formula & space group & system & method & result \\
\hline
Zr2Zn3Ga & R-3m & - & ML-r2SCAN meta-GGA & permittivity at 633 nm (ε2) 17.9 \\
tetragonal Sr$_3$CaZn$_2$ & P4mm, tetragonal & - & ML-r2SCAN meta-GGA & bulk over shear modulus 1.49 \\
La2Ni4P7Pt8 & Amm2 & - & ML-r2SCAN meta-GGA & interband ε2 (3 eV) 13.0 \\
monoclinic K$_2$RbGa$_3$F$_{12}$ & P2$_1$, monoclinic & - & ML-r²SCAN + SOC & conduction spin splitting coefficient α 0.0599 eV Å \\
tetragonal LaAlAgF & P$\bar{4}$b2, tetragonal & - & ML-r2SCAN meta-GGA & unscreened plasma energy of free electrons 3.38 eV \\
orthorhombic Cd$_4$Te$_3$Se (010) surface & Pmn2$_1$, orthorhombic & - & ML-r²SCAN+rVV10 & tensile surface stress averaged over directions 0.24 N/m \\
orthorhombic Co$_2$SnO$_4$ & Pnma, orthorhombic & temp. 300 K & ML-r²SCAN+U & four phonon percent of heat carrying phonons scattering 6.9 \\
orthorhombic Mn$_2$B$_8$Os$_3$Pt$_7$ & Pmma, orthorhombic & - & ML-r2SCAN meta-GGA & permittivity at 633 nm (ε1) 2.2 \\